## Li$_2$H$_4$W$_2$O$_7$ (space group P-1)
ML-DFT-r2SCAN results
E$_{coh}$ per atom: 5.03 eV atom⁻¹

## La3BN3 (space group P4/mmm)
ML-DFT-r2SCAN results
E$_{coh}$ per atom: 6.05 eV atom⁻¹